- InAsSi2Te6 in R3, #146, temperature: 300: ML-r2SCAN+rVV10 isotopically pure average lattice thermal conductivity at room temperature (r2SCAN, BTE) 1.84 W/m-K
- Cu2RuO6 in P-1, #2, at 300 kelvin: ML-r2SCAN+U isotopically pure lattice thermal conductivity 6.7 W/m-K
- Er3GaS6 in Cmc21, #36, at 300 kelvin: ML-DFT (r2SCAN) isotopically pure lattice thermal conductivity 3.4 W/m-K
- FeGa2Al in P2/m, #10, at 300 kelvin: ML-DFT (r2SCAN) isotopically pure lattice thermal conductivity 4.8 W/m-K
- CsNa2BSeS2 in Pmmn, #59: ML-r2SCAN+rVV10 isotopically pure average lattice thermal conductivity at room temperature (r2SCAN, BTE) 0.74 W/m-K
- Lu5C2Cl9 in P-1, #2, temperature: 300: ML-r2SCAN+rVV10 isotopically pure average lattice thermal conductivity at room temperature (r2SCAN, BTE) 1.04 W/m-K
- ZnGaSeN in Pca21, #29: ML-DFT (r2SCAN) isotopically pure average lattice thermal conductivity at room temperature (r2SCAN, BTE) 24.6 W/m-K
- BeCdSi2Sb4 in I-4: ML-DFT (r2SCAN) isotopically pure average lattice thermal conductivity at room temperature (r2SCAN, BTE) 15.2 W/m-K
- LaSmTa2O8 in C2, at 300 K: ML-DFT (r2SCAN) isotopically pure lattice thermal conductivity 3.3 W/m-K
- Ba2Cd2As3 in C2/m, #12, at 300 kelvin: ML-r2SCAN+rVV10 isotopically pure lattice thermal conductivity 1.73 W/m-K
- SrAgP in P63/mmc, #194: ML-r2SCAN+rVV10 isotopically pure average lattice thermal conductivity at room temperature (r2SCAN, BTE) 4.1 W/m-K
- UAg2Se2O2 in P-1, #2, at 300 kelvin: ML-DFT (r2SCAN) isotopically pure lattice thermal conductivity 0.83 W/m-K